Machine-learning estimates, not calculations

polar orthorhombic HfO2 [Pca21], 1NN complex of an interstitial Na atom with the Ag_Hf substitutional defect by ML-HSE06 => binding energy (positive if they attract) (Ag_Hf(-2) + Na_i(+1) → Ag_Hf–Na_i(-1)) 1 eV
4H-SiC, nearest-neighbour configuration of Al occupying one Si site and Al occupying one Si site by ML-estimated HSE06 => charge-neutral pair binding energy 0.23 eV